Formula & Symmetry & Case & Functional & Remark & Transition level below conduction band (0/-1) [eV] \\
\hline
CuBe₂GeS₄ & I4̄, tetragonal & Cu on the Be site (CuBe) & ML-DD-RSH-CAM & further charges may be stable & 1.1 \\
Be₅Te₃Se₂ & I4̄m2, tetragonal & substitutional N on the Te site (NTe) & ML-r²SCAN with HSE06 band edges & further charges may be stable & 2.6 \\
BaAuCF & Cmme, orthorhombic & substitutional Rb on the Ba site (RbBa) & ML-r²SCAN with HSE06 band edges & further charges may be stable & 1.1 \\
Be₂Ge₂SbP₃ & C2, monoclinic & substitutional Eu on the Be site (EuBe) & ML-hybrid DFT (HSE06) & further charges may be stable & 0.2 \\
CdTe & F4̄3m, cubic & substitutional Na on the Cd site (NaCd) & ML-r²SCAN+rVV10 with HSE06 band edges & further charges may be stable & 1.5 \\
BeCdZn₂Se₄ & I4̄2m, tetragonal & substitutional N on the Se site (NSe) & ML-hybrid DFT (HSE06) & further charges may be stable & 2.5 \\
KScTe₂ & R3̄m, rhombohedral & substitutional Mg on the Sc site (MgSc) & ML-r²SCAN+rVV10 with HSE06 band edges & further charges may be stable & 1.4 \\
2H ε-GaSe & - & substitutional P on the Se site (PSe) & ML-hybrid DFT (HSE06) & further charges may be stable & 1.7 \\
SnSe₂ & P3̄m1, trigonal & substitutional Ge on the Sn site (GeSn) & ML-r²SCAN+rVV10 with HSE06 band edges & further charges may be stable & 0.1 \\
YSc₃O₆ & P2₁/m, monoclinic & substitutional Mg on the Sc site (MgSc) & ML-r²SCAN with HSE06 band edges & further charges may be stable & 3.6 \\
Sr₁₁Ca₂O₁₃ & P4̄3m, cubic & substitutional Li on the Sr site (LiSr) & ML-hybrid DFT (HSE06) & further charges may be stable & 3.8 \\
Ba₂OTe & P4/nmm, tetragonal & substitutional N on the O site (NO) & ML-hybrid DFT (HSE06) & further charges may be stable & 0.8 \\
K₃ZrCrSe₃S₂ & P1̄, triclinic & substitutional Bi on the Se site (BiSe) & ML-hybrid DFT (HSE06) & further charges may be stable & 0.7 \\
Ag₂SnS₂Se & Cmc2₁, orthorhombic & Sn vacancy (VSn) & ML-hybrid DFT (HSE06) & further charges may be stable & 0.4 \\
Rb₂Zn₃SiP₄ & C222, orthorhombic & Zn vacancy (VZn) & ML-r²SCAN with HSE06 band edges & further charges may be stable & 1.2 \\
Y3ONS2 & C2/m & Mg on Y's site & ML-r²SCAN with HSE06 band edges & further charges may be stable & 2.5 \\
Ba₂ScTaO₆ & Fm3̄m, cubic & substitutional N on the O site (NO) & ML-hybrid DFT (HSE06) & further charges may be stable & 2.9 \\
AsP5 & Cm & C on P's site & ML-r²SCAN+rVV10 with HSE06 band edges & further charges may be stable & 0.6 \\
CsNaAsH & P3m1, trigonal & H vacancy (VH) & ML-hybrid DFT (HSE06) & further charges may be stable & 0.6 \\
ScPO₂(SeO₃)₂ & P2₁/c, monoclinic & O vacancy (VO) & ML-r²SCAN with HSE06 band edges & further charges may be stable & 1.4 \\
In₇Nb₃O₁₈ & P1, triclinic & substitutional W on the Nb site (WNb) & ML-r²SCAN with HSE06 band edges & further charges may be stable & 0.1 \\
BeZn₆Si₄Ge₃N₁₄ & P1̄, triclinic & substitutional Hg on the Zn site (HgZn) & ML-hybrid DFT (HSE06) & further charges may be stable & 0.4 \\
Ga₁₁O₁₅N & P1, triclinic & Ga on the N site (GaN) & ML-r²SCAN with HSE06 band edges & further charges may be stable & 0.0 \\
SrO & P6₃mc, hexagonal & substitutional Cl on the O site (ClO) & ML-DD-RSH-CAM & further charges may be stable & 0.2 \\
Na₆CaCl₈ & Fm3̄m, cubic & substitutional S on the Cl site (SCl) & ML-r²SCAN with HSE06 band edges & further charges may be stable & 3.8 \\
NaPbB5O9 & P21/c & N on O's site & ML-DD-RSH-CAM & further charges may be stable & 4.9 \\
Sr₂P₂S₆ & P2₁/c, monoclinic & substitutional N on the S site (NS) & ML-r²SCAN with HSE06 band edges & further charges may be stable & 3.0 \\
Ba2CaBi2 & Cmc21 & Sn on Bi's site & ML-hybrid DFT (HSE06) & further charges may be stable & 0.9 \\
WMoS₄ & P6̄m2, hexagonal & substitutional Nb on the Mo site (NbMo) & ML-r²SCAN+rVV10 with HSE06 band edges & further charges may be stable & 1.3 \\
Be4Te3S & P-4m2 & V on Be's site & ML-hybrid DFT (HSE06) & further charges may be stable & 0.1 \\
BaO & Fm3̄m, cubic & substitutional Y on the Ba site (YBa) & ML-r²SCAN with HSE06 band edges & further charges may be stable & 0.0 \\
Cu2WS4 & I-42m & Y on S's site & ML-r²SCAN+rVV10 with HSE06 band edges & further charges may be stable & 0.5 \\